Surrogate-model predictions

4H-silicon carbide, complex formed by a phosphorus substitutional on silicon and a tin substitutional on silicon (PSi–SnSi) by ML-estimated HSE06 => association energy (isolated defects minus complex) for (P(Si)–Sn(Si))• from P(Si)• + Sn(Si)× 0.03 eV
hafnia (Pca2₁, orthorhombic), complex formed by a copper substitutional on hafnium and a lutetium substitutional on hafnium (CuHf–LuHf) by surrogate HSE06 (remark: shallow levels aren't counted) => E(+/2+) - E_VBM 0.42 eV
alpha-Al2O3 (R-3c), C on O's site next to Sn on Al's site by surrogate HSE06 => association energy (isolated defects minus complex) for (C(O)–Sn(Al))• from C(O)× + Sn(Al)• 0.84 eV
diamond cubic silicon (Fd-3m, cubic), complex formed by interstitial hydrogen and interstitial manganese (Hᵢ–Mnᵢ) by estimated HSE06 => association energy (isolated defects minus complex) for Fermi energy at the conduction band edge 1.72 eV
alpha-quartz silica, complex formed by a barium substitutional on silicon and a carbon substitutional on silicon (BaSi–CSi) by ML-HSE06 (remark: shallow levels aren't counted) => E(0/+) - E_VBM 1.39 eV
wurtzite gallium nitride (P6₃mc, hexagonal), complex formed by an yttrium substitutional on gallium and interstitial manganese (Y(Ga)–Mnᵢ) by surrogate HSE06 => association energy (isolated defects minus complex) for neutral defects 0.25 eV
wurtzite aluminum nitride (P6₃mc, hexagonal), complex formed by a germanium substitutional on aluminum and a rhenium substitutional on aluminum (GeAl–ReAl) by ML-estimated HSE06 (remark: shallow levels aren't counted) => E(0/+) - E_VBM 3.99 eV